Calculated results with some random noise added

approximate HSE06 hybrid DFT predicts that In on the Hf site adjacent to La on the Hf site in monoclinic hafnium oxide (No. 14) (remark: the host may rearrange around In_Hf–La_Hf(+2); the host may rearrange around In_Hf(+1); the host may rearrange around La_Hf(+1)) has a binding energy (positive means attraction) for In<sub>Hf</sub>[+] + La<sub>Hf</sub>[+] -> (In<sub>Hf</sub>–La<sub>Hf</sub>)[2+] of 0.96 eV.
approximate HSE06 hybrid DFT predicts that O on the C site adjacent to O on the C site in 4H-silicon carbide has a binding energy (positive means attraction) for O<sub>C</sub>[0] + O<sub>C</sub>[0] -> (O<sub>C</sub>–O<sub>C</sub>)[0] of 1.11 eV.